Surrogate-model predictions

{"compound": "4H-SiC", "space_group": "P63mc", "system": "In atom occupying a C site beside Al substituting for Si", "method": "estimated HSE06", "remark": "shallow levels aren't counted", "transition level above valence band (+1/0) [eV]": 0.93}
{"compound": "bixbyite Sc2O3", "system": "Hf on the Sc sublattice adjacent to Zr on the Sc sublattice", "method": "ML-estimated HSE06", "remark": "shallow levels aren't counted", "transition level above valence band (0/-1) [eV]": 5.37}
{"compound": "baddeleyite-type HfO2", "system": "nearest-neighbor pair of a copper atom at an interstitial site and beryllium in place of one hafnium atom", "method": "ML-HSE06", "remark": "shallow levels aren't counted", "ε(+1/0) referenced to the valence band edge [eV]": 1.28}
{"compound": "beta-Si3N4", "system": "Sn substituting for Si adjacent to a single Zr atom replacing Si", "method": "surrogate HSE06", "remark": "shallow levels aren't counted", "+1/0 level relative to the VBM [eV]": 0}
{"compound": "Hf0.5Zr0.5O2 in hafnia's polar orthorhombic form, with Hf and Zr in alternate (001) planes", "system": "B replacing a Zr atom next to C in place of one Hf atom", "method": "ML-predicted HSE06", "remark": "shallow levels aren't counted", "transition level above valence band (-3/-5) [eV]": 5.16}
{"compound": "bulk hexagonal BN", "system": "Ca-on-B substitution with Al on the B sublattice as its nearest neighbour", "method": "estimated HSE06", "remark": "shallow levels aren't counted", "ε(0/-1) − E_V [eV]": 2.41}
{"compound": "zinc-blende GaAs", "space_group": "F-43m", "system": "F in place of one As atom paired with Re replacing a Ga atom", "method": "ML-predicted HSE06", "remark": "shallow levels aren't counted", "position of the -1/-2 level above the VBM [eV]": 1.31}
{"compound": "wurtzite AlN", "system": "1NN complex of the Li-on-Al substitution with the Al monovacancy", "method": "ML-predicted HSE06", "remark": "shallow levels aren't counted", "0/-1 level, VBM-referenced [eV]": 1.67}
{"compound": "wurtzite GaN", "system": "extra, interstitial manganese atom beside boron on the gallium site", "method": "ML-estimated HSE06", "remark": "shallow levels aren't counted", "thermodynamic charge transition level (+3/+2) from the valence band [eV]": 0.84}
{"compound": "θ-Al2O3", "system": "Sr on the Al sublattice and a single Ga atom replacing Al side by side", "method": "ML-predicted HSE06", "remark": "shallow levels aren't counted", "ε(0/-1) − E_V [eV]": 1.21}
{"compound": "bulk 2H-MoS2", "system": "Co_i defect paired with the C_S substitutional defect at nearest-neighbour distance", "method": "ML-estimated HSE06", "remark": "shallow levels aren't counted", "transition level above valence band (0/-1) [eV]": 0.78}
{"compound": "α-quartz SiO2", "system": "nearest-neighbour pair of Be substituting for Si and the Sn-on-Si substitution", "method": "ML-HSE06", "remark": "shallow levels aren't counted", "0/-1 charge-state transition energy above the VBM [eV]": 2.45}
{"compound": "2H-WSe2", "system": "Ge replacing a W atom beside Cl replacing a Se atom", "method": "ML-estimated HSE06", "remark": "shallow levels aren't counted", "location of ε(0/-1) above the valence band edge [eV]": 0.25}
{"compound": "crystalline InGaZnO4, with Ga and Zn ordered in rows", "system": "Ag on Zn's site next to W on In's site", "method": "surrogate HSE06", "remark": "shallow levels aren't counted", "transition level above valence band (+3/+2) [eV]": 0.06}
{"compound": "diamond (C)", "system": "As on the C sublattice and Be at an interstitial site on neighbouring sites", "method": "surrogate HSE06", "remark": "shallow levels aren't counted", "ε(+1/0) referenced to the valence band edge [eV]": 4.38}
{"compound": "monoclinic ZrO2", "system": "Sc_Zr substitution beside Lu replacing a Zr atom", "method": "ML-estimated HSE06", "remark": "shallow levels aren't counted", "ε(0/-2) referenced to the valence band edge [eV]": 1.13}
{"compound": "zincite (ZnO)", "system": "Sn at a site normally held by Zn adjacent to Co at an interstitial site", "method": "ML-predicted HSE06", "remark": "shallow levels aren't counted", "+4/+3 level relative to the VBM [eV]": 0.55}